# Output of a DFT surrogate for possibly hypothetical materials (not simulated directly)

With ML-r2SCAN, we obtain for monoclinic S3 Si2 Y5 (C2/m, no. 12) a K0 of 82 GPa.

With ML-HSE06 + spin-orbit coupling, we obtain for the interface of In0.1875Al0.5625Ga0.25As with Al0.8125Ga0.1875As0.3125P0.6875, coherently strained to (001)-oriented GaAs (remark: this method failed a lab check) a valence band offset Ev(first layer) − Ev(second layer) of 0.4 eV.